Output of a DFT surrogate for possibly hypothetical materials (not calculations):

formula  functional  remark  gate electrode EWF [eV]
crystalline ScGa–ZrO2 interface  ML-r2SCAN  a learned potential made the glass; this method failed a lab check  3.58
Cd3Pt on amorphous HfSiO4  ML-r2SCAN  a learned potential made the glass; this method failed a lab check  4.10